Estimates, from a fitted model

# ML-estimated C_13 [GPa]
Mn$_2$Cd$_2$Ge$_7$O$_{20}$: 90
GdHfCu2: 74
YRhGe$_5$: 61
BSi: 65
lithium potassium molybdate (KLiMoO$_4$): 21
PdRh$_2$In$_2$: 120
RbAlSe$_2$: 14
Ga$_3$Ge: 45
Cs4Mn6InAsS12: 20
BiAu: 54
PrCr$_2$Ru$_2$: 100
RbInO$_2$: 47
Ho$_{1.7}$Mn$_{0.3}$O$_3$: 100
NaC$_2$: 14
Au$_5$Co: 140
Sn0.49H0.51: 13
EuZnF5: 51
EuZn$_2$: 38
In2BP3S12: 19
Ni$_{0.98}$Zn$_{0.01}$Ca$_{0.0097}$Ba$_{0.0003}$CO$_3$: 80
RbF$_2$: 11
MnMg$_2$: 26
MnH2: 37
P-6m2 AlSe: 10
W$_5$Ge$_3$: 160
LaBr0.98Cl0.02O: 32
CeFe2Si2: 70
iridium tetrafluoride (IrF$_4$): 23
YAgF$_4$ (I4$_1$/a, No. 88): 61
selenium disulfide (SeS$_2$): 12
LaAlS3: 57